Estimates, from a fitted model

For each compound: ML-estimated Debye θ [kelvin]; ML-estimated shear modulus [GPa]
cobalt phosphoselenide 507, 113
AlTe5In2 170, 13.0
CaFe4As12 403, 78
Ni0.36Nb0.64Sb2 294, 58
MoS2P12 387, 35.6
SrGa2Ir3 303, 80
K2PdSe0.6S1.4 234, 17.4
RuBr0.06Cl1.94O 233, 18.7